Surrogate-model predictions

silicon, Al_Si-Sr_Si pair by surrogate HSE06 => binding energy (attraction positive) for Al_Si(-1) + Sr_Si(0) → Al_Si–Sr_Si(-1) 0.88 eV
monoclinic HfO2, complex of an interstitial Be atom and the As-on-Hf substitution at nearest-neighbour separation by surrogate HSE06 => energy lowering upon pairing, As_Hf(-1) + Be_i(+2) → As_Hf–Be_i(+1) 1.48 eV
zinc-blende GaAs in F-43m, As at a Ga site paired with interstitial Li by ML-predicted HSE06 => binding energy (attraction positive) for As_Ga(0) + Li_i(+1) → As_Ga–Li_i(+1) 0.32 eV
beta-Si3N4 in P63/m, nearest-neighbor pair of substitutional niobium on the silicon sublattice and a magnesium atom occupying a silicon site by ML-HSE06 => energy released by the reaction Mg_Si(-1) + Nb_Si(+1) → Mg_Si–Nb_Si(0) 0.93 eV
zinc-blende CdTe in F-43m, Si on Cd's site next to interstitial H by ML-predicted HSE06 (remark: shallow levels aren't counted) => +3/+1 thermodynamic level (from VBM) 0.48 eV
2H-WSe2, N on Se's site next to interstitial Na by ML-estimated HSE06 => binding energy with pair and constituents neutral 1.69 eV
HfZrO4 in Pc, interstitial Na next to interstitial O, an ordered alloy by surrogate HSE06 => equilibrium binding energy at mid-gap 0.72 eV
InGaZnO4 in P2/m, extra, interstitial chromium atom beside phosphorus at a gallium site, an ordered alloy by ML-predicted HSE06 => binding energy (positive if they attract) (between neutral defects) 0.93 eV
zinc-blende GaP in F-43m, Na on Ga's site next to Te on P's site by ML-HSE06 (remark: shallow levels aren't counted) => transition level above valence band (+1/0) 0.04 eV
4H-SiC, B_Si substitutional defect adjacent to N at an interstitial site by surrogate HSE06 => reaction energy gain for B_Si(-1) + N_i(0) → B_Si–N_i(-1) 1.17 eV
2H-WS2, Ni interstitial defect paired with a vanadium interstitial defect by ML-estimated HSE06 (remark: shallow levels aren't counted) => transition level above valence band (+1/0) 1.08 eV
wurtzite AlN, one Cl atom in an interstitial position and substitutional Mg on the Al site side by side by surrogate HSE06 => binding energy of the complex formed via Mg_Al(-1) + Cl_i(0) → Mg_Al–Cl_i(-1) 0.55 eV